Neural-network predictions for possibly hypothetical materials.

We ran ML-r2SCAN with HSE06 band edges on the ZrVSi/GaN(0001) metal-semiconductor junction (remark: this method failed a lab check) and found that its electron Schottky barrier is 0.50 eV.